Estimates for ideal, clean interfaces

| Formula | Theory | Remark | Work of separation [J/m^2] |
|---|---|---|---|
| Fm-3m NdS(100) on C2/m As2Te3(100) | ML-r2SCAN+rVV10 | this method failed a lab check: work of separation | 0.63 |